Estimates, from a fitted model

Columns: ML-estimated refractive index; ML-estimated volume per atom [Å³ per atom]; ML-estimated formation enthalpy [eV/atom]; ML-estimated melting point [kelvin]
Yb2ZrO4F2, 1.9 12.4 -3.90 2228
RbEu(CO3)2, 1.7 13.9 -2.28 1090
strontium palladium oxide (SrPdO3), 2.7 12.3 -1.67 1529
BaGd2Mn0.2Pd0.8O5, 2.2 14.2 -3.02 2075
Na2Cu3Ge4S12, 2.4 22 -0.57 851
Mn3Ga2(SiO4)3, 1.8 10.2 -2.65 1711
SiAs2O6F2, 1.6 12.5 -2.04 799
Tl2Mn2(TeO4)3 (P213, No. 198), 2.0 14.3 -1.37 1135
ZnH2SeS5, 2.3 19.0 -0.23 471
cesium sodium iron hydride (Cs3NaFeH6), 1.8 21 -0.24 653
Ba5SiH3I2Cl, 2.4 32 -1.27 1115
Zn2Ca(PO4)2, 1.6 13.1 -2.64 1390
Ca2PHO5, 1.6 11.8 -2.91 1551